Approximate values from a learned model for possibly hypothetical materials:

aluminum titanate (Al2TiO5) [Cmcm, no. 63], substitutional F impurity at the O site (F_O)
functional: ML-DFT-HSE06
remark: further charges may be stable
transition level above valence band (+1/0): 3.78 eV

W8B11 [Imm2]
functional: ML-DFT-r2SCAN
plasma frequency: 4.78 eV

CdIrF6 [P6_322, no. 182]
functional: ML-DFT-HSE06
predicted band gap: 2.11 eV

RbNiBO3 [P213]
functional: ML-DFT-r2SCAN
hole mass: 16.9 m_e